Surrogate-model predictions

film of Ta2C (10-10) (P-3m1) on Re (0001) (P63/mmc)
functional: ML-r2SCAN+rVV10
ideal work of separation (W_sep): 5.95 J/m^2

film of Cu6Sn5 (100) (C2/c) on IrF3 (10-14) (R-3c)
functional: ML-r2SCAN+rVV10
remark: this method failed a lab check: work of separation
ideal work of separation (W_sep): 2.84 J/m^2

R-3m TlBiS2(10-11) on Pnma ThS2(001)
functional: ML-r2SCAN+rVV10
ideal work of separation (W_sep): 0.89 J/m^2

RuAl (110) in contact with TiB (101)
functional: ML-r2SCAN+rVV10
remark: this method has passed no lab check, and failed one on pairs that react
separation work: 4.02 J/m^2

film of MoP (10-10) (P-6m2) on CuAlTe2 (110) (I-42d)
functional: ML-r2SCAN+rVV10
remark: this method failed a lab check: work of separation
ideal work of separation (W_sep): 0.84 J/m^2

Fm-3m Co2MnGe(110) on Fm-3m Fe3Al(100)
functional: ML-r2SCAN+rVV10
ideal work of separation (W_sep): 4.42 J/m^2

film of FePt (001) (P4/mmm) on Ir2Si (001) (Pnma)
functional: ML-r2SCAN+rVV10
ideal work of separation (W_sep): 4.27 J/m^2

In (101) in contact with C49-structured TiSi2 (001)
functional: ML-r2SCAN+rVV10
remark: this method has passed no lab check, and failed one on pairs that react
separation work: 1.45 J/m^2

film of Bi2O2S (110) (Pnnm) on GeSb2Te4 (0001) (R-3m)
functional: ML-r2SCAN+rVV10
ideal work of separation (W_sep): 0.29 J/m^2

film of TiW (100) (Fd-3m) [bcc (100)] on TmIn3 (100) (Pm-3m)
functional: ML-r2SCAN+rVV10
ideal work of separation (W_sep): 3.47 J/m^2

film of K2PdCl6 (110) (Fm-3m) on ZnAl2S4 (110) (Fd-3m)
functional: ML-r2SCAN+rVV10
ideal work of separation (W_sep): 0.35 J/m^2

P4/nmm CuMnAs(100) on C2/m NbTe2(20-1)
functional: ML-r2SCAN+rVV10
ideal work of separation (W_sep): 1.02 J/m^2

film of YGe3 (010) (Cmcm) on YSi2 (10-11) (P6/mmm)
functional: ML-r2SCAN+rVV10
ideal work of separation (W_sep): 1.9 J/m^2

film of BaAg2 (112) (Imma) on Zn2SnO4 (001) (Imma) [spinel (100)]
functional: ML-r2SCAN+rVV10
remark: this method failed a lab check: work of separation
ideal work of separation (W_sep): 1.77 J/m^2

film of HfH2 (112) (I4/mmm) on LuMg (100) (Pm-3m)
functional: ML-r2SCAN+rVV10
ideal work of separation (W_sep): 2.21 J/m^2

film of Cu (110) (Fm-3m) on Ca2Ge (011) (Pnma)
functional: ML-r2SCAN+rVV10
remark: this method failed a lab check: work of separation
ideal work of separation (W_sep): 2.08 J/m^2

film of Ta2AlC (0001) (P63/mmc) on Cu2O (111) (Pn-3m)
functional: ML-r2SCAN+rVV10
remark: this method failed a lab check: work of separation
ideal work of separation (W_sep): 3.73 J/m^2

film of FeP2 (101) (Pnnm) on RuS2 (100) (Pa-3)
functional: ML-r2SCAN+rVV10
ideal work of separation (W_sep): 2.93 J/m^2

film of SiTe2 (0001) (P-3m1) on Si (100) (Fd-3m)
functional: ML-r2SCAN+rVV10
remark: this method failed a lab check: work of separation
ideal work of separation (W_sep): 1.17 J/m^2

film of RbHoO2 (0001) (R-3m) on ZnRh2O4 (111) (Fd-3m)
functional: ML-r2SCAN+rVV10
ideal work of separation (W_sep): 1.22 J/m^2

film of GaAs (110) (F-43m) on ZnGa2O4 (110) (Fd-3m)
functional: ML-r2SCAN+rVV10
ideal work of separation (W_sep): 1.19 J/m^2

film of SiTe2 (10-10) (P-3m1) on Nb2Se (100) (C2/m)
functional: ML-r2SCAN+rVV10
ideal work of separation (W_sep): 1.24 J/m^2

film of MoTe2 (001) (P21/m) on Ti5Te4 (110) (I4/m)
functional: ML-r2SCAN+rVV10
ideal work of separation (W_sep): 0.36 J/m^2

film of RuAl (110) (Pm-3m) on CdS (100) (F-43m)
functional: ML-r2SCAN+rVV10
remark: this method failed a lab check: work of separation
ideal work of separation (W_sep): 2.17 J/m^2

film of SrRuO3 (010) (Pnma) on NbSb2 (001) (C2/m)
functional: ML-r2SCAN+rVV10
ideal work of separation (W_sep): 3.52 J/m^2

film of Mo3Si (111) (Pm-3n) on NbP (101) (I41md)
functional: ML-r2SCAN+rVV10
ideal work of separation (W_sep): 3.99 J/m^2

film of NbPd3 (101) (I4/mmm) on BeAl2O4 (010) (Pnma)
functional: ML-r2SCAN+rVV10
remark: this method failed a lab check: work of separation
ideal work of separation (W_sep): 2.25 J/m^2

Pm-3n Nb3Te(100) on R-3c LaAlO3(01-12)
functional: ML-r2SCAN+rVV10
remark: this method failed a lab check: work of separation
ideal work of separation (W_sep): 2.28 J/m^2

film of Ta2B (101) (I4/mcm) on LuS (100) (Fm-3m)
functional: ML-r2SCAN+rVV10
ideal work of separation (W_sep): 2.91 J/m^2

film of Ta (100) (Im-3m) on NaI (110) (Fm-3m)
functional: ML-r2SCAN+rVV10
remark: this method failed a lab check: work of separation
ideal work of separation (W_sep): 0.66 J/m^2

La (111) in contact with polar orthorhombic hafnia-structured ZrO2 (210)
functional: ML-r2SCAN+rVV10
remark: this method failed a lab check: a work of adhesion's change between two substrates
separation work: 1.83 J/m^2

Cmcm CrB(111) on R-3m MoB2(10-11)
functional: ML-r2SCAN+rVV10
ideal work of separation (W_sep): 4.63 J/m^2